Estimates, from a fitted model

For each compound: ML-estimated bandgap [electron volts]; ML-estimated Young's modulus E [GPa]; ML-estimated thermal conductivity [W/(m K)]; ML-estimated bulk modulus B [gigapascals]; ML-estimated Vickers hardness [gigapascals]
Cu2ZnSn0.4Si0.6S4, 2.17 86 1.9 84 3.7
CaPd4S8, 0.92 63 3.6 65 3.5
IO2PPb, 3.02 44.4 0.9 34.9 1.7
SrZr(PO4)2, 5.73 112 3.0 67 6.9
CuBr2O6, 2.82 38.6 2.1 23.2 2.3
I6PbRb2, 1.70 13.4 0.35 11.4 0.50
BaSc2PtO5, 2.70 176 2.9 157 9
Ba2Ca1.95Sr0.05B4O10, 5.67 84 2.1 74 5.4
BaO8Sr5Ti, 4.07 141 1.3 93 6.2
Se0.96Gd0.04, 1.53 25.1 1.0 17.3 0.79
RbGeSbS3, 2.23 24.5 0.74 18.4 1.1
KLi2Sb (No. 225), 1.53 38.6 2.6 23.9 1.5
AgGaMg2Te4 (No. 121), 1.87 39.9 1.4 40.3 1.7
B2CaLi4S6, 3.65 42.7 1.8 33.4 2.5
FSrTe2Y, 2.02 61 1.6 45.0 2.5
FO6P4Tl (No. 191), 4.85 34.2 1.9 18.4 3.5